Estimates for ideal, clean interfaces

Calculations on a sodium(100)/lanthanum yttrium oxide (100) junction with ML-r²SCAN+rVV10 (remark: this method failed a lab check: work of separation) yield a work of separation of 0.5 J/m^2.

Calculations on a Zr5Al3C(10-10)/zirconium(10-11) junction with ML-r²SCAN+rVV10 yield a work of separation of 3.23 J/m^2.